| Formula | Symmetry | Case | Method | Ionization energy [eV] |
|---|---|---|---|---|
| tetragonal Sn(SO4)F2 | P4/n | (001)-oriented surface, from the bulk band edges | ML-HSE06 | 10.70 |
| Bi2MnO4 | C2/m | (010) surface, from the bulk band edges | ML-r2SCAN+rVV10 | 4.16 |
| Y2Ge2O7 | Pnma | (100) surface, from the bulk band edges | ML-HSE06 | 8.67 |
| hexagonal Mg3Zn2Se5 | P63mc | (11-20)-oriented surface, from the bulk band edges | ML-r2SCAN+rVV10 | 6.16 |
| trigonal KLuMg6S8 | P-3m1 | (0001)-oriented surface, from the bulk band edges | ML-r²SCAN | 2.39 |
| K3NpHgPbF16 | C2 | (40-1) surface, from the bulk band edges | ML-r²SCAN | 8.66 |
| tetragonal Mg4V3O7 | I4/mmm | (103)-oriented surface, from the bulk band edges | ML-r2SCAN+U | 2.46 |
| orthorhombic Ag2SeS4 | Fddd | (111)-oriented surface, from the bulk band edges | ML-r²SCAN | 5.18 |
| monoclinic SnGe2O6 | C2/c | (100)-oriented surface, from the bulk band edges | ML-r²SCAN | 8.56 |
| triclinic Bi2Mg6O9 | P-1 | (011)-oriented surface, from the bulk band edges | ML-HSE06 | 5.47 |
| orthorhombic In2Mo3O12 | Pbcn | (110)-oriented surface, from the bulk band edges | ML-r²SCAN | 9.57 |
| tetragonal Ba4In2Te2S5 | P4/mbm | (201)-oriented surface, from the bulk band edges | ML-HSE06 | 5.25 |
| cubic MgCd7S8 | F-43m | (100)-oriented surface, from the bulk band edges | ML-HSE06 | 6.28 |
| triclinic AgAuF5 | P-1 | (11-1)-oriented surface, from the bulk band edges | ML-r²SCAN | 8.11 |
| monoclinic ZnSc2(SeO3)4 | Pc | (011)-oriented surface, from the bulk band edges | ML-r²SCAN | 7.16 |
| trigonal MgBe3Te4 | P3m1 | (01-11)-oriented surface, from the bulk band edges | ML-r²SCAN | 5.25 |